Machine-learning estimates, not calculations

2H-WS2 (space group P63/mmc), Ca_W substitution paired with P in place of one W atom / estimated HSE06 (remark: shallow levels aren't counted) / ε(-1/-2) − E_V: 0.79 eV
ZrSiO4 (space group I41/amd), nearest-neighbour pair of Ga at a site normally held by Zr and Lu on the Zr sublattice / ML-predicted HSE06 (remark: shallow levels aren't counted) / transition level for -1/-2 relative to the VBM: 1.09 eV
m-HfO2, Br on O's site next to a vacancy of Hf / ML-predicted HSE06 (remark: shallow levels aren't counted) / thermodynamic +1/-1 level above the valence band: 1.74 eV
beta-Ga2O3 (space group C2/m), one Zr atom in place of a host Ga atom immediately neighbouring one K atom in place of a host Ga atom / ML-HSE06 (remark: shallow levels aren't counted) / energy of the 0/-1 transition above the valence band top: 1.21 eV
anatase TiO2, C on the O site paired with an extra, interstitial Li atom / surrogate HSE06 (remark: shallow levels aren't counted) / thermodynamic charge transition level (+7/+5) from the valence band: 2.37 eV
α-quartz SiO2 (space group P3221), complex of the Ga-on-Si substitution and Sc on the Si sublattice at nearest-neighbour separation / surrogate HSE06 (remark: shallow levels aren't counted) / thermodynamic charge transition level (-1/-2) from the valence band: 3.27 eV
bulk 2H-MoS2, Ag on the Mo sublattice next to Nb on the Mo sublattice / ML-estimated HSE06 (remark: shallow levels aren't counted) / ε(-1/-2) − E_V: 0.83 eV
cubic diamond (C), nearest-neighbor pair of an extra, interstitial H atom and an extra, interstitial Co atom / estimated HSE06 (remark: shallow levels aren't counted) / transition level above valence band (+1/0): 1.98 eV
monoclinic ZrO2 (space group P21/c), La_Zr substitutional defect in the first coordination shell of the S_O substitutional defect / estimated HSE06 (remark: shallow levels aren't counted) / +7/+5 level relative to the VBM: 0.32 eV
ZnTe (space group F-43m), Zn monovacancy directly beside the Ca-on-Zn substitution / ML-estimated HSE06 (remark: shallow levels aren't counted) / transition level above valence band (-1/-2): 0.54 eV
bixbyite In2O3, Cu occupying one In site with the Li-on-In substitution as its nearest neighbour / estimated HSE06 (remark: shallow levels aren't counted) / 0/-1 level relative to the VBM: 1.21 eV
alpha-GaN, tin in place of one gallium atom paired with zirconium substituting for gallium / surrogate HSE06 (remark: shallow levels aren't counted) / thermodynamic charge transition level (+1/0) from the valence band: 3.16 eV